| Formula | Space group | Theory | Plasma energy ħω_p [eV] |
|---|---|---|---|
| Sc2RhB6 | Pbam | ML-r²SCAN | 2.56 |
| KCr2Te4 | R-3m | ML-r2SCAN+rVV10 | 2.52 |
| La2Ge3As3Rh8 | P31m | ML-r²SCAN | 2.90 |
| V8Ru4Pd3 | I4/mmm | ML-r²SCAN | 3.01 |
| Ca3Pd2Pt | C222 | ML-r²SCAN | 2.86 |
| Cu3S2H2 | P21/c | ML-r²SCAN | 2.70 |
| Ca4Ga6BIrPt6 | I-42m | ML-r²SCAN | 3.50 |
| Ca2Ni2GaC | Immm | ML-r²SCAN | 3.83 |